Predictions of a model fitted to DFT for real and hypothetical materials (not first-principles results).

ML-r2SCAN predicts that Fe2Zn5 (P63/mmc) has a plasma frequency ωp of 3.5 eV.
ML-r2SCAN predicts that Sc4BBr3F2 (C2/m) has a plasma frequency ωp of 1.9 eV.
ML-r2SCAN gives Y2Sc6Ag4Pd21Rh3 (Cm) a plasma frequency ωp of 3.0 eV.
ML-r2SCAN+rVV10 predicts that Ba9Sr3Nb2AgSn6 (P-6m2) has a plasma frequency ωp of 1.1 eV.